Approximate values from a learned model for known or invented materials (not simulated directly):

monoclinic BaMo4O16Y2 (space group No. 15) was studied in ML-DFT-r2SCAN, where its average elastic wave velocity vm equals 2.79 km s⁻¹.

Within ML-DFT-r2SCAN, orthorhombic FeIr6W (space group No. 65) is found to have an average elastic wave velocity vm of 3.41 km s⁻¹.

tetragonal Co3MgMn6RuSn9 (space group No. 123) was studied in ML-DFT-r2SCAN, where its average elastic wave velocity vm equals 2.71 km s⁻¹.

monoclinic Au2Ni3Sr2 (space group No. 12) was studied in ML-DFT-r2SCAN, where its average elastic wave velocity vm equals 2.10 km s⁻¹.

Within ML-DFT-r2SCAN, orthorhombic Ni4Pb3Sn (space group No. 59) is found to have an average elastic wave velocity vm of 2.18 km s⁻¹.

rhombohedral CdF6Rb4 (space group No. 167) was studied in ML-r²SCAN+rVV10, where its average elastic wave velocity vm equals 2.12 km s⁻¹.

tetragonal Al14Ta (space group No. 136) was studied in ML-DFT-r2SCAN, where its average elastic wave velocity vm equals 3.38 km s⁻¹.

tetragonal BiO3Rb3 (space group No. 80) was studied in ML-DFT-r2SCAN, where its average elastic wave velocity vm equals 1.71 km s⁻¹.

Within ML-r²SCAN+rVV10, orthorhombic Ag3NaOSr2Te3 (space group No. 62) is found to have an average elastic wave velocity vm of 2.08 km s⁻¹.

rhombohedral AlCo4GePb2 (space group No. 166) was studied in ML-DFT-r2SCAN, where its average elastic wave velocity vm equals 2.28 km s⁻¹.

Within ML-r²SCAN+U, trigonal Fe4FrO12Sr3 (space group No. 149) is found to have an average elastic wave velocity vm of 3.73 km s⁻¹.

cubic CuRhSiZr (space group No. 216) was studied in ML-DFT-r2SCAN, where its average elastic wave velocity vm equals 1.99 km s⁻¹.